Surrogate-model predictions for possibly hypothetical materials:

[ML-r2SCAN meta-GGA] BaBi2Al4O12 [I4/m]: estimated band gap = 2.30 eV
[ML-r2SCAN+rVV10] WMoO5 [I-42d]: estimated band gap = 0.00 eV
[ML-r2SCAN meta-GGA] AlNi2PIrPt [Amm2, #38]: estimated band gap = 0.00 eV
[ML-r2SCAN meta-GGA] Hf2GeTe2 [P-3c1, #165]: estimated band gap = 0.00 eV